Machine-learning estimates, not calculations

Rh2P(111)/YB2(10-11) stack by ML-r²SCAN+rVV10 -> interfacial work of separation 2.88 J m-2
RbErS2(0001)/CuInSe2(110) stack by ML-r²SCAN+rVV10 -> interfacial work of separation 0.25 J m-2
HfIr3(111)/AgScO2(0001) stack by ML-r²SCAN+rVV10 (remark: this method failed a lab check: work of separation) -> interfacial work of separation 2.1 J m-2
Pnma Ba3GeO(010) on Fm-3m NaCl(100) by ML-r²SCAN+rVV10 -> interfacial work of separation 0.37 J m-2
Y2C(0001)/Cu2CdSiS4(010) stack by ML-r²SCAN+rVV10 (remark: this method failed a lab check: work of separation) -> interfacial work of separation 1.94 J m-2
KH(100)/In4Se3(010) stack by ML-r²SCAN+rVV10 -> interfacial work of separation 0.3 J m-2
PtSe2(0001)/CaTe(100) stack by ML-r²SCAN+rVV10 (remark: this method failed a lab check: work of separation) -> interfacial work of separation 0.38 J m-2
VB(111) covered by CuPd(110) by ML-r²SCAN+rVV10 (remark: this method has passed no lab check, and failed one on pairs that react) -> interfacial work of separation 4.07 J m-2
I4/mmm In(101) on R3m BaTiO3(11-20) by ML-r²SCAN+rVV10 (remark: this method failed a lab check: work of separation) -> interfacial work of separation 0.68 J m-2
LiH(100)/PbF4(001) stack by ML-r²SCAN+rVV10 -> interfacial work of separation 1.56 J m-2
Fe3Al(111)/CaAg(001) stack by ML-r²SCAN+rVV10 -> interfacial work of separation 2.27 J m-2
FeAl6(111)/Mo5Ge3(110) stack by ML-r²SCAN+rVV10 -> interfacial work of separation 3.3 J m-2
MoSi2(101)/CaWO4(001) stack by ML-r²SCAN+rVV10 (remark: this method failed a lab check: work of separation) -> interfacial work of separation 0.64 J m-2
V3Sb(110)/Al(111) stack by ML-r²SCAN+rVV10 -> interfacial work of separation 4.63 J m-2
ThIr5(11-21)/Pt2B(0001) stack by ML-r²SCAN+rVV10 -> interfacial work of separation 3.87 J m-2
Nb5Si3(100)/CaWO4(001) stack by ML-r²SCAN+rVV10 (remark: this method failed a lab check: work of separation) -> interfacial work of separation 1.68 J m-2
ZrRu(100)/HfSiO4(110) stack by ML-r²SCAN+rVV10 (remark: this method failed a lab check: work of separation) -> interfacial work of separation 2.03 J m-2
Li3Sb(111)/In6S7(001) stack by ML-r²SCAN+rVV10 -> interfacial work of separation 0.7 J m-2
YbPd(111)/NbO(100) stack by ML-r²SCAN+rVV10 -> interfacial work of separation 3.1 J m-2
YNi2(100)/Zr5Te4(100) stack by ML-r²SCAN+rVV10 -> interfacial work of separation 1.8 J m-2
cubic GeTe(110)/PbClF(001) stack by ML-r²SCAN+rVV10 -> interfacial work of separation 0.35 J m-2
TiSi2(001) [Cmcm]/Sr4P2O(001) stack by ML-r²SCAN+rVV10 (remark: this method failed a lab check: work of separation) -> interfacial work of separation 0.94 J m-2
FePt(001)/YSb(100) stack by ML-r²SCAN+rVV10 -> interfacial work of separation 2.74 J m-2
Pa(110)/Ni3B(010) stack by ML-r²SCAN+rVV10 -> interfacial work of separation 5.4 J m-2
Immm Li2PdO2(001) on P63/mmc LiO(0001) by ML-r²SCAN+rVV10 -> interfacial work of separation 1.27 J m-2
MgO(100)/TbN(100) stack by ML-r²SCAN+rVV10 -> interfacial work of separation 0.59 J m-2
Al(100)/NiS(02-21) stack by ML-r²SCAN+rVV10 -> interfacial work of separation 2.02 J m-2
DyH2(111)/Ir(111) stack by ML-r²SCAN+rVV10 -> interfacial work of separation 3.57 J m-2
La(001) on TaN-ended TaN(10−11) (tungsten carbide structure) by ML-r²SCAN+rVV10 (remark: this method has passed no lab check, and failed one on pairs that react) -> interfacial work of separation 3.01 J m-2
Hf5Si3(10-10)/MoO3(100) stack by ML-r²SCAN+rVV10 (remark: this method failed a lab check: work of separation) -> interfacial work of separation 3.96 J m-2
Al(100)/LiPd(10-10) stack by ML-r²SCAN+rVV10 -> interfacial work of separation 3.74 J m-2
CuAlSe2(101)/Ca3BiN(110) stack by ML-r²SCAN+rVV10 -> interfacial work of separation 0.96 J m-2